Within ML-r2SCAN meta-GGA, Ca2Pt2InGa3 (Cm) is found to have a bulk modulus of 75 GPa. BaMnN2 (Ibam, No. 72) was studied in ML-DFT (PBEsol), where its resistivity at 300 K equals 116 μΩ cm. a-Te-Sb-Ge (32 at.% Sb and 21 at.% Ge, balance Te) was studied in ML-r2SCAN with HSE06's shift (remark: a learned potential made the glass; this method failed a lab check), where its estimated Tauc gap equals 0.44 eV. Within ML-r2SCAN meta-GGA, mercury in rhodium at 600 K is found to have a free energy of segregation to grain boundaries of -0.71 eV.